Note: every value here is a machine-learned estimate of the named method's result; none was calculated or measured. Some random noise has been added.

We report the estimated DFT (r2SCAN) segregation energy (negative when the best interface site is more stable than a site inside the semiconductor) for a single Fe interstitial where YSb (rock salt) meets Si(001) (remark: an idealized interface) as -1.4 eV.
At the estimated DFT (r2SCAN) level, the relaxed work of adhesion for Ta(110)/Al2O3(100) (β-gallia structure) with a sheet density of 1.2e15 S atoms per cm² between film and substrate (remark: not checked against measurements) is 0.18 J m⁻².
With estimated hybrid DFT (HSE06), the association energy for neutral pair from neutral constituents (positive means attraction) for the silver-molybdenum pair (Ag_Al–Mo_Al) in θ-Al2O3 is 2.43 eV.
Our estimated hybrid DFT (HSE06) estimate of the E_bind for neutral defects (positive if bound) for La on Zn's site next to Sn on Zn's site in zinc-blende ZnS (F-43m) is 1.2 eV.
For reference, the estimated hybrid DFT (HSE06) E_bind (positive if bound) for neutral pair from neutral constituents for Cd on Ge's site next to interstitial B in zinc-blende SiGe (F-43m, an ordered alloy) is about 1.6 eV.
Based on estimated hybrid DFT (HSE06), the binding energy of the added interstitial for an interstitial Cu atom trapped by a monovacancy with three Se substituted in its first shell in diamond cubic Si (Fd-3m) (remark: all defects neutral) is estimated at 2.04 eV.
The estimated hybrid DFT (HSE06) prediction for the binding energy (positive if they attract) (between neutral defects) of the F(C)–Ag(Si) complex in 3C-SiC (F-43m, No. 216) is about 4.38 eV.
What does estimated DFT (r2SCAN) give for the relaxed work of adhesion of Mo(110) on W2C(111) (ζ-Fe2N type) with 10.2 atoms of S per square nanometre trapped beneath the film (remark: not checked against measurements)? 1.56 J m⁻².
With estimated r²SCAN+rVV10, the work of separation (relaxed separated slabs minus the joined interface, per unit area, with the impurity on its preferred side) for an overlayer of Al3Sc(111) on Ta2C(0001) (anti-CdI2 type) with C at 2.8 atoms per nm² at the buried interface (remark: this method has passed no lab check, and failed one on pairs that react) is 3.9 J m⁻².
In the estimated hybrid DFT (HSE06) description of Br on O's site next to interstitial Au in Cu2O (Pn-3m), the pair binding energy (neutral defects, positive means attraction) is 1.57 eV.
Turning to a complex of a B interstitial defect and F on the Ge site in zinc blende Si₀.₅Ge₀.₅ (ordered alloy structure), the estimated hybrid DFT (HSE06) binding energy of the complex for neutral pair from neutral constituents (> 0 is attractive) amounts to about 3.9 eV.
